Q: What does ML-r2SCAN give for Ta₂MoB₄ in Immm?
A: The imaginary part of the interband dielectric function at 1 eV is 41.1.

Q: What does ML-r2SCAN+rVV10 give for Pd₆Sn₇Ga₄Y₆Ca₂ in P6₃mc?
A: The imaginary part of the interband dielectric function at 1 eV is 23.3.